| Crystal | Theory | Remark | Result |
|---|---|---|---|
| non-crystalline Sb$_{39}$Te$_{61}$ | ML-HSE | a learned potential made the glass | estimated bandgap without tail states 1.2 eV |
| non-crystalline (SiO$_{2}$)$_{0.568}$(La$_{2}$O$_{3}$)$_{0.235}$(MgO)$_{0.198}$ | ML-HSE | a learned potential made the glass | estimated energy gap including band tails 5.7 eV |
| non-crystalline (SiO$_{2}$)$_{0.817}$(Y$_{2}$O$_{3}$)$_{0.118}$(Ta$_{2}$O$_{5}$)$_{0.065}$ | ML-r²SCAN | a learned potential made the glass | estimated energy gap including band tails 4.2 eV |
| amorphous Ge46Sb11Se43 | ML-HSE | a learned potential made the glass | estimated bandgap without tail states 1.6 eV |
| non-crystalline As$_{56}$S$_{44}$ | ML-r2SCAN+D3 | a learned potential made the glass | estimated bandgap without tail states 1.8 eV |
| non-crystalline (SiO$_{2}$)$_{0.589}$(MgO)$_{0.3}$(Y$_{2}$O$_{3}$)$_{0.067}$(Al$_{2}$O$_{3}$)$_{0.044}$ | ML-r²SCAN | a learned potential made the glass | estimated energy gap including band tails 4.5 eV |
| melt-quenched amorphous BiYAlOxNy (Bi:Y:Al = 57:32:11, O:N = 90:10) | ML-HSE | a learned potential made the glass | estimated energy gap including band tails 3.1 eV |
| non-crystalline La$_{0.57}$Si$_{0.43}$O$_{0.986}$N$_{0.486}$ | ML-HSE | a learned potential made the glass | estimated energy gap including band tails 4.0 eV |